Estimates from a network trained on simulations for materials that may not exist (not simulated directly).

Q: What does ML-r2SCAN+rVV10 give for Ba4ScZn2SbSe10 (C2/m)?
A: The bulk modulus B is 44.5 GPa.

Task: estimate the ML-r2SCAN meta-GGA result for intermetallic Pd3Cu3In2 (Pmmm, no. 47).
Answer: bulk modulus B 148 GPa

Task: estimate the ML-r2SCAN meta-GGA result for gold gallium silicide (Au3Ga3Si4) (Im-3m, no. 229).
Answer: bulk modulus B 98 GPa

Q: What does ML-r2SCAN meta-GGA give for MnAg2Au9 (P4/mmm)?
A: The bulk modulus B is 140 GPa.

Task: estimate the ML-r2SCAN meta-GGA result for Zr5Ga3C (P63/mcm).
Answer: bulk modulus B 123 GPa

Task: estimate the ML-r2SCAN meta-GGA result for Ca2 Ge1 Si2 (P4/mbm, no. 127).
Answer: bulk modulus B 59 GPa

Q: What does ML-r2SCAN+U+rVV10 give for F7 Mo2 O2 Tl1 (Pmmn, no. 59)?
A: The bulk modulus B is 32.6 GPa.

Q: What does ML-r2SCAN+rVV10 give for strontium bismuth telluride (Sr3Bi2Te6) (R-3m, no. 166)?
A: The bulk modulus B is 31.3 GPa.

Q: What does ML-DFT (PBEsol) give for intermetallic RuPdGa2 (Pmma, no. 51)?
A: The bulk modulus B is 197 GPa.

Task: estimate the ML-r2SCAN meta-GGA result for Nb3Ni3MoP4Pd (Cmc21).
Answer: bulk modulus B 216 GPa

Q: What does ML-r2SCAN+U+rVV10 give for Ge1 O12 Sn3 Zr2 (P2, no. 3)?
A: The bulk modulus B is 205 GPa.

Q: What does ML-r2SCAN meta-GGA give for calcium titanium sulfide (CaTi2S4) (P2/m, no. 10)?
A: The bulk modulus B is 64 GPa.